Neural-network predictions for materials that may not exist (not simulated directly).

[ML-r²SCAN] amorphous Al55Ta26Sb12Sc7 oxide (remark: a learned potential made the glass): formation energy E_f = -2.94 eV atom⁻¹
[ML-r2SCAN with HSE06 band edges] Li2PtSe2 [Cmc21], interstitial Se (Se_i), in the growth that favours it most (remark: further charges may be stable): formation energy with the Fermi level at midgap = 1.41 eV
[ML-r²SCAN] Pt3Zn on c-BN(110): specific interfacial energy = 3.75 J/m²
[ML-r²SCAN] Sr2Pt3AgZn4 [P-4m2]: formation energy from the elements = -0.63 eV atom⁻¹